Surrogate-model predictions

estimated HSE06 predicts that As at a site normally held by N and an interstitial H atom side by side in Si2N2O (space group Cmc21) has a pair binding energy for a Fermi level at mid-gap of 0.55 eV.